Estimates for ideal, clean interfaces

Calculations on SnSe (100) (Pnma) with a NbP (103) overlayer with estimated r²SCAN+rVV10 (remark: this method failed a lab check: work of separation) yield a work of interfacial separation of 0.65 J m-2.

Calculations on MoSe₂ (0001) with a ThN (111) overlayer with estimated r²SCAN+rVV10 (remark: this method failed a lab check: work of separation) yield a work of interfacial separation of 1.45 J m-2.

With estimated r²SCAN+rVV10, we obtain for SrSnO₃ (001) with a Hf (101̄1) overlayer (remark: this method failed a lab check: work of separation) a work of interfacial separation of 4.49 J m-2.

Calculations on Li (111) with a Hf (0001) overlayer with estimated r²SCAN+rVV10 yield a work of interfacial separation of 1.77 J m-2.

Calculations on I41/amd YSi2(001) on I4/m Nb5Te4(110) with estimated r²SCAN+rVV10 yield a work of interfacial separation of 0.99 J m-2.

Calculations on Li₂CeP₂ (0001) with a MoGe₂ (001) overlayer with estimated r²SCAN+rVV10 (remark: this method failed a lab check: work of separation) yield a work of interfacial separation of 1.53 J m-2.

Calculations on Ba₃SnO (100) with a Ni₃Sn₄ (001) overlayer with estimated r²SCAN+rVV10 yield a work of interfacial separation of 1.55 J m-2.

Calculations on Bi₂Te₃ (0001) with a MgAl₂Se₄ (0001) overlayer with estimated r²SCAN+rVV10 yield a work of interfacial separation of 0.2 J m-2.